Machine-learning estimates, not calculations

Calculations on the nearest-neighbour configuration of the Ge monovacancy and one N atom in an interstitial position in zinc-blende SiGe (an ordered alloy) with ML-estimated HSE06 (remark: shallow levels aren't counted) yield a ε(-1/-2) − E_V of 1.02 eV.

With ML-predicted r2SCAN, we obtain for Re_int^+1 in HfSiO4 (space group I41/amd) (zircon-type) a migration barrier of 1.36 eV.

With ML-estimated HSE06, we obtain for substitutional Ga on the O site with substitutional P on the Si site as its nearest neighbour in α-quartz SiO2 (remark: shallow levels aren't counted) a ε(+2/+1) above the valence band maximum of 2.28 eV.

With surrogate HSE06, we obtain for an extra Be atom between lattice sites immediately neighbouring one Si atom in place of a host Ga atom in β-Ga2O3 a complex binding energy, Si_Ga(+1) + Be_i(+2) → Si_Ga–Be_i(+3) of -0.59 eV.